Estimates for ideal, clean interfaces

| formula | functional | remark | work of separation [J/m²] |
|---|---|---|---|
| NaBr(100) (Fm-3m) with a Hf<sub>2</sub>Si(001) (I4/mcm) overlayer | ML-predicted r2SCAN+rVV10 | this method failed a lab check: work of separation | 0.56 |